# Machine-learning estimates for real and hypothetical materials

At the ML model of a dielectric-dependent hybrid with spin–orbit coupling level, the β-(In$_{x}$Ga$_{1-x}$)$_{2}$O$_{3}$ (x = 0.25)/β-(Al$_{x}$Ga$_{1-x}$)$_{2}$O$_{3}$ (x = 0.625) heterojunction, pseudomorphic on β-AlIn$_{0.25}$Ga$_{0.75}$O$_{3}$(001) (remark: this method failed a lab check) shows a barrier height for holes going from β-In$_{0.5}$Ga$_{1.5}$O$_{3}$ to β-Al$_{1.25}$Ga$_{0.75}$O$_{3}$ of 0.36 eV.
According to ML-r2SCAN meta-GGA, tetragonal Ag1 F6 In1 Mg1 (P4$_{2}$nm) has an average electron effective mass of 0.53 mₑ.
At the ML-r2SCAN+rVV10 with HSE06 band edges level, NiO(100) on a MoSe$_{2}$(0001) substrate shows a barrier height for holes going from NiO to MoSe$_{2}$ of -0.52 eV.
At the ML-r2SCAN meta-GGA level, an Ir$_{3}$Be electrode on amorphous ZrO$_{2}$ (remark: a learned potential made the glass; this method failed a lab check) shows an effective work function (EWF) of 4.60 eV.